ordered CoSe0.5S1.5 (R-3, rhombohedral)
functional: ML-r²SCAN
reflectance at a wavelength of 650 nm: 39.6 %

W2Fe5Ir (Amm2)
functional: ML-r²SCAN
reflectance at a wavelength of 650 nm: 58.3 %

Mg2Ga5 (I4/mmm)
functional: ML-r²SCAN
reflectance at a wavelength of 650 nm: 65.9 %

BaSc2Ru (P2_1/m, monoclinic)
functional: ML-r²SCAN
reflectance at a wavelength of 650 nm: 49.9 %

Nb5ZrW6 (Immm, orthorhombic)
functional: ML-r²SCAN
reflectance at a wavelength of 650 nm: 57.9 %

La5Rh3Se2 (Cmmm, orthorhombic)
functional: ML-r²SCAN
reflectance at a wavelength of 650 nm: 44.9 %

AuNiRhGa (I-4m2, tetragonal)
functional: ML-r²SCAN
reflectance at a wavelength of 650 nm: 57.9 %

PdPtAg2 (P6_3/mmc, hexagonal)
functional: ML-r²SCAN
reflectance at a wavelength of 650 nm: 62.9 %

Y2Hf6AlSb3 (P-1, triclinic)
functional: ML-r²SCAN
reflectance at a wavelength of 650 nm: 49.3 %

Ti2Fe13Ir8 (R-3m, rhombohedral)
functional: ML-r²SCAN
reflectance at a wavelength of 650 nm: 58.1 %

CaPtCuBi2 (P2_1/m, monoclinic)
functional: ML-r²SCAN+rVV10
reflectance at a wavelength of 650 nm: 47.6 %

Sr4Rh2CuAu (R-3m)
functional: ML-r²SCAN
reflectance at a wavelength of 650 nm: 55.8 %

La2GaSn8 (P4/mmm, tetragonal)
functional: ML-r²SCAN
reflectance at a wavelength of 650 nm: 73.5 %

Mn3Hf2C4 (C2/m, monoclinic)
functional: ML-r²SCAN
reflectance at a wavelength of 650 nm: 49.9 %

Pd4AlSi (Pnma)
functional: ML-r²SCAN
reflectance at a wavelength of 650 nm: 56.2 %

V13Hf3 (Amm2, orthorhombic)
functional: ML-r²SCAN
reflectance at a wavelength of 650 nm: 54.8 %

LaScAu4 (P4/mmm, tetragonal)
functional: ML-r²SCAN
reflectance at a wavelength of 650 nm: 51.8 %

Rh2MgSc (I4/mmm, tetragonal)
functional: ML-r²SCAN
reflectance at a wavelength of 650 nm: 60.2 %

Tm2IrGa3 (Cm, monoclinic)
functional: ML-r²SCAN
reflectance at a wavelength of 650 nm: 54.4 %

Zr4Ta2Si3C3 (C2/c, monoclinic)
functional: ML-r²SCAN
reflectance at a wavelength of 650 nm: 49.7 %

Ba2LaAl7SnAu3 (P4/mmm, tetragonal)
functional: ML-r²SCAN
reflectance at a wavelength of 650 nm: 47.3 %

Al3Fe9Ni4Rh (P4_2nm, tetragonal)
functional: ML-r²SCAN
reflectance at a wavelength of 650 nm: 58.0 %

Co3RhTe8 (C2/m, monoclinic)
functional: ML-r²SCAN+rVV10
reflectance at a wavelength of 650 nm: 52.1 %

Y2Rh2Sb (Immm, orthorhombic)
functional: ML-r²SCAN
reflectance at a wavelength of 650 nm: 48.0 %

Ti2RhN2 (I4/mmm, tetragonal)
functional: ML-r²SCAN
reflectance at a wavelength of 650 nm: 48.7 %

La7Nb2In3 (Cmmm, orthorhombic)
functional: ML-r²SCAN
reflectance at a wavelength of 650 nm: 60.1 %

BaPdTi2In4 (R-3m, rhombohedral)
functional: ML-r²SCAN
reflectance at a wavelength of 650 nm: 51.9 %

Y5AuAl4 (P4/mmm, tetragonal)
functional: ML-r²SCAN
reflectance at a wavelength of 650 nm: 60.5 %

La2Y3Ge10S30 (P1, triclinic)
functional: ML-r²SCAN+rVV10
reflectance at a wavelength of 650 nm: 18.8 %

Ba2SiSnPd8 (Ima2, orthorhombic)
functional: ML-r²SCAN
reflectance at a wavelength of 650 nm: 52.8 %

TiAu6Al (C2/m)
functional: ML-r²SCAN
reflectance at a wavelength of 650 nm: 60.6 %

La8Ni4Ir3Pd16Rh9 (P4/mmm, tetragonal)
functional: ML-r²SCAN
reflectance at a wavelength of 650 nm: 58.1 %